Estimates for ideal, clean interfaces

- Cd(0001) on LaInO3(001) (orthorhombic perovskite structure): ML-r2SCAN+rVV10 (remark: this method failed a lab check: a work of adhesion's change between two substrates) work of separation 0.72 J m⁻²
- Lu₂Si₂O₇ (110) (C2/m) with a NaLuS₂ (0001) (R3̄m) overlayer: ML-r2SCAN+rVV10 work of separation 0.58 J m⁻²
- ZrGe (001) (Pnma) with a VIr₃ (110) (Pm3̄m) overlayer: ML-r2SCAN+rVV10 work of separation 4.08 J m⁻²
- RbNdO₂ (0001) (R3̄m) with a Zr₂InN (101̄0) (P6₃/mmc) overlayer: ML-r2SCAN+rVV10 (remark: this method failed a lab check: work of separation) work of separation 0.43 J m⁻²
- CaBr₂ (110) (Pnnm) with an In (001) (I4/mmm) overlayer: ML-r2SCAN+rVV10 (remark: this method failed a lab check: work of separation) work of separation 0.24 J m⁻²
- TbN (100) (Fm3̄m) with a SrBi₂Ta₂O₉ (100) (Cmc2₁) overlayer: ML-r2SCAN+rVV10 work of separation 1.56 J m⁻²
- TiSi₂ (001) (Cmcm) with a NbIr₃ (100) (Pm3̄m) overlayer: ML-r2SCAN+rVV10 work of separation 4.99 J m⁻²
- Rb₂Te (110) (Fm3̄m) with a CuGaSe₂ (101) (I4̄2d) overlayer: ML-r2SCAN+rVV10 work of separation 0.55 J m⁻²
- Fm-3m Ag(111) on P63/mmc Co(10-11): ML-r2SCAN+rVV10 work of separation 2.59 J m⁻²
- NiAl (111) (Pm3̄m) with an Y₅Ge₃ (0001) (P6₃/mcm) overlayer: ML-r2SCAN+rVV10 work of separation 3.11 J m⁻²
- Cu₃Au (111) (Pm3̄m) with an Y₂C (0001) (R3̄m) overlayer: ML-r2SCAN+rVV10 work of separation 3 J m⁻²
- CoGe₂ (201) (Cmce) with a NbN (101̄1) (P6̄m2) overlayer: ML-r2SCAN+rVV10 work of separation 3.42 J m⁻²
- Cr₃C₂ (001) (Pnma) with a CaTi₂O₄ (001) (Cmcm) overlayer: ML-r2SCAN+rVV10 work of separation 2.51 J m⁻²
- Al (100) (Fm3̄m) with a MoN (112̄0) (P6₃mc) overlayer: ML-r2SCAN+rVV10 work of separation 3.3 J m⁻²
- YNbO₄ (010) (C2/c) with a FePd (101) (P4/mmm) overlayer: ML-r2SCAN+rVV10 (remark: this method failed a lab check: work of separation) work of separation 0.77 J m⁻²
- Pm-3m TbMg(100) on Fd-3m LaPt2(100): ML-r2SCAN+rVV10 work of separation 3.12 J m⁻²
- ThP (100) (Fm3̄m) with a LaMg₂ (100) (Fd3̄m) overlayer: ML-r2SCAN+rVV10 work of separation 1.33 J m⁻²
- Pmmn Cu3Al(100) on R-3m PtTe(0001): ML-r2SCAN+rVV10 work of separation 1.26 J m⁻²
- NbIr (110) (P4/mmm) with a Nb (111) (Im3̄m) overlayer: ML-r2SCAN+rVV10 work of separation 4.96 J m⁻²
- Co₂FeSi (110) (Fm3̄m) with a V₃B₂ (201) (P4/mbm) overlayer: ML-r2SCAN+rVV10 work of separation 5.38 J m⁻²
- La₂O₃ (011̄1) (P3̄m1) with a CrB (010) (Cmcm) overlayer: ML-r2SCAN+rVV10 (remark: this method failed a lab check: work of separation) work of separation 1.41 J m⁻²
- Nb₅B₆ (010) (Cmmm) with a ThRh₃ (100) (Pm3̄m) overlayer: ML-r2SCAN+rVV10 work of separation 5.86 J m⁻²
- Sr₃Sn₂O₇ (100) (Cmcm) with a BiOI (001) (P4/nmm) overlayer: ML-r2SCAN+rVV10 work of separation 0.35 J m⁻²
- YZn (100) (Pm3̄m) with a HfRu (100) (Pm3̄m) overlayer: ML-r2SCAN+rVV10 work of separation 4.39 J m⁻²